{"formula": "monoclinic RhBa₃C₄", "sg": "No. 10", "xc": "ML-r²SCAN", "B_0 [GPa]": 52}
{"formula": "P42/nmc Zn3P2(100) on Cmc21 K2S3(110), fit 2", "xc": "ML-r²SCAN+rVV10 with HSE06 band edges", "valence band step from K₂S₃ to Zn₃P₂ [eV]": 1.0}
{"formula": "tetragonal HgAg₂GeTe₄(102) slab", "sg": "No. 121", "xc": "ML-RPBE", "adsorption energy of CO calculated with the RPBE functional [eV]": -0.2}
{"formula": "rhombohedral Cu₁₀Cr₅Ti₉Sc₆P₁₆S₂₄(01-15) slab", "sg": "No. 166", "xc": "ML-r²SCAN", "surface energy γ [J/m2]": 0.8}
{"formula": "monoclinic gallium oxyhydroxide(001) slab", "sg": "No. 14", "xc": "ML-r²SCAN+rVV10", "VBM depth below vacuum [eV]": 7.1}
{"formula": "tetragonal Co₃YBaB₁₄", "sg": "No. 119", "case": "neutral barium vacancy, μ_Ba at the Ba-rich limit", "xc": "ML-r²SCAN", "E_form [eV]": 3.5}
{"formula": "W(110) on B-ended Mo2B(001) (CuAl2 structure)", "xc": "ML-r²SCAN+rVV10", "remark": "this method failed a lab check", "interfacial cleavage energy [J/m2]": 5.6}
{"formula": "KTa0.75Nb0.25O3/PbSnO3 on PbZr0.5Ti0.5O3(001)", "xc": "an ML model of a dielectric-dependent hybrid + SOC", "remark": "this method failed a lab check", "valence band step from PbSnO₃ to KTa₀.₇₅Nb₀.₂₅O₃ [eV]": -0.4}
{"formula": "junction between Al₀.₃₁₂₅Ga₀.₆₈₇₅P₀.₈₁₂₅Sb₀.₁₈₇₅ and MgS grown on MgS₀.₂₅Se₀.₇₅(001)", "xc": "ML-HSE06 + SOC", "remark": "this method failed a lab check", "valence band step from MgS to Al₀.₃₁₂₅Ga₀.₆₈₇₅P₀.₈₁₂₅Sb₀.₁₈₇₅ [eV]": 2.3}
{"formula": "tetragonal Al₂MgSiP₄", "sg": "No. 111", "case": "neutral phosphorus vacancy, μ_P at the P-rich limit", "xc": "ML-r²SCAN", "E_form [eV]": 3.6}
{"formula": "amorphous Sr58Si29Zr13 oxide", "xc": "ML-r²SCAN with HSE06's shift", "remark": "a learned potential made the glass; this method failed a lab check", "estimated optical band gap (Tauc) [eV]": 5.4}
{"formula": "tetragonal Al₂MgTi(111) slab", "sg": "No. 123", "xc": "ML-r²SCAN", "E_vac − E_F [eV]": 4.3}
{"formula": "tetragonal Cu₂AgSbSe₄", "sg": "No. 82", "xc": "ML-HSEsol", "estimated bandgap [eV]": 0.2}
{"formula": "monoclinic VCo₂S₃", "sg": "No. 6", "xc": "ML-r²SCAN", "G-modulus [GPa]": 31}
{"formula": "cubic RhAgRb₂F₆", "sg": "No. 225", "xc": "ML-r²SCAN", "electronic contribution to the dielectric constant": 2.9}
{"formula": "monoclinic AsPo₂(010) slab", "sg": "No. 14", "xc": "ML-r²SCAN+rVV10", "surface energy γ [J/m2]": 0.3}
{"formula": "trigonal AuRu₅Sc₂La₄Ba₂", "sg": "No. 156", "xc": "ML-PBEsol", "electrical resistivity at 300 K [μΩ·cm]": 55}
{"formula": "cubic Rh₂MnMg₃(100) slab", "sg": "No. 227", "xc": "ML-r²SCAN", "E_vac − E_F [eV]": 3.7}
{"formula": "Ba2LaSbO6", "sg": "C2/m", "case": "La vacancy, in the growth that favours it most", "xc": "ML-r²SCAN with HSE06 band edges", "remark": "further charges may be stable", "defect formation energy at mid-gap [eV]": -0.4}
{"formula": "tetragonal FeSi₃Ga₄", "sg": "No. 123", "xc": "ML-r²SCAN", "G-modulus [GPa]": 42}
{"formula": "monoclinic PtAuSb₂", "sg": "No. 4", "xc": "ML-r²SCAN", "intraband plasma frequency [eV]": 4.2}
{"formula": "amorphous Co69Si16P15", "xc": "ML-r²SCAN", "remark": "a learned potential made the glass; the modulus is about 15% above a fully relaxed glass's", "Young's modulus E [GPa]": 180}
{"formula": "orthorhombic CaLa₃N", "sg": "No. 74", "case": "neutral nitrogen vacancy, μ_N at the N-rich limit", "xc": "ML-r²SCAN", "E_form [eV]": 3.6}
{"formula": "a-Si₄₁Ag₂₁Se₃₈", "xc": "ML-r²SCAN+rVV10", "remark": "a learned potential made the glass", "formation energy relative to the pure elements [eV atom⁻¹]": -0.1}
{"formula": "amorphous 70BaO–30SiO₂ (mol%)", "xc": "ML-r²SCAN+rVV10", "remark": "a learned potential made the glass", "Young's modulus E [GPa]": 46}
{"formula": "Cs2PoAt6", "sg": "Fm-3m", "case": "(110) surface, from the bulk band edges", "xc": "ML-r²SCAN+rVV10", "VBM depth below vacuum [eV]": 5.9}
{"formula": "tetragonal Au₂LaCa", "sg": "No. 123", "xc": "ML-r²SCAN", "G-modulus [GPa]": 22}
{"formula": "tetragonal La₂AsSe", "sg": "No. 123", "xc": "ML-r²SCAN+rVV10", "B_0 [GPa]": 74}
{"formula": "Ga4TeSe3", "sg": "Cm", "xc": "ML-r²SCAN+rVV10", "G-modulus [GPa]": 18}
{"formula": "junction between SrHf₀.₅Ti₀.₅O₃ and Sr₀.₅Pb₀.₅SnO₃ grown on AgNbO₃(001)", "xc": "an ML model of a dielectric-dependent hybrid + SOC", "remark": "this method failed a lab check", "valence band step from Sr₀.₅Pb₀.₅SnO₃ to SrHf₀.₅Ti₀.₅O₃ [eV]": -0.8}
{"formula": "rhombohedral W₂Cr₃TiO₁₂", "sg": "No. 148", "xc": "ML-r²SCAN+U and HSE06", "electronic contribution to the dielectric constant": 6.4}
{"formula": "VNi3 on ZnSe(001)", "xc": "ML-r²SCAN", "interfacial energy γ [J/m2]": 1.3}